Approximate values: calculated results with some random noise added.

Entry for the lithium–fluorine complex (Li_Mg–F_O) in magnesium oxide: approximate PBE0 binding energy (positive if they attract) (F_O(+1) + Li_Mg(-1) → F_O–Li_Mg(0)) = about 0.33 eV.
For the binding energy (positive if they attract) (Fermi level at mid-gap) of Zr on Si's site next to interstitial O in α-quartz SiO2 (P3221), approximate HSE06 yields 0.7 eV.
For a system consisting of the vacancy–boron complex (V_N–B_N) in h-boron nitride (P63/mmc, No. 194), the approximate HSE06 binding energy (positive if they attract) (B_N(0) + v_N(+1) → B_N–v_N(+1)) is about 0.97 eV.
For reference, the approximate HSE06 binding energy (positive if they attract) (Ca_Ga(-1) + F_O(+1) → Ca_Ga–F_O(0)) for the fluorine–calcium complex (F_O–Ca_Ga) in β-gallium(III) oxide is about 0.78 eV.
With the approximate HSE06 functional, the binding energy (positive if they attract) (Fermi level at the conduction band's bottom) for Hf on La's site next to interstitial O in hexagonal La2O3 (P-3m1) (remark: the host may rearrange around Hf_La–O_i(-3)) works out to about 0.65 eV.
The approximate HSE06 result for the binding energy (positive if they attract) (Hf_Si(0) + v_N(+3) → Hf_Si–v_N(+3)) of the vacancy–hafnium complex (V_N–Hf_Si) in β-silicon nitride is 1.02 eV.
With exchange and correlation described by approximate HSE06, the binding energy (positive if they attract) (Fermi level at mid-gap) for the zinc–germanium complex (Zn_Si–Ge_Si) in silicon is 0.36 eV.
Evaluating the binding energy (positive if they attract) (Si_Hf(0) + N_i(-1) → Si_Hf–N_i(-1)) for the nitrogen–silicon complex (N_i–Si_Hf) in monoclinic hafnia (P21/c, No. 14) (remark: N_i can rearrange into a lower defect) with approximate PBE0 gives 1.12 eV.
Next is the silicon–magnesium complex (Si_C–Mg_Si) in 4H-silicon carbide, where approximate HSE06 puts the binding energy (positive if they attract) (Mg_Si(0) + Si_C(0) → Mg_Si–Si_C(0)) at 1.47 eV.
The binding energy (positive if they attract) (Ca_Al(-1) + v_O(+1) → Ca_Al–v_O(0)) that approximate r2SCAN assigns to Ca on Al's site next to a vacancy of O in α-Al2O3 (R-3c) is about 1.48 eV.
With approximate HSE06, the binding energy (positive if they attract) (Al_Ga(0) + Zn_Ga(-1) → Al_Ga–Zn_Ga(-1)) for the zinc–aluminum complex (Zn_Ga–Al_Ga) in IGZO (P2/m, No. 10, alloy with ordered site occupancy) is about 0.0 eV.
The short answer is that the approximate HSE06 binding energy (positive if they attract) (Fermi level at the valence band's top) for Mg on Si's site next to P on Si's site in alpha-quartz SiO2 (P3221) (remark: the host may rearrange around Mg_Si–P_Si(+2); the host may rearrange around Mg_Si(+1); a lower state of Mg_Si(+1) may be missing) is 0.3 eV.
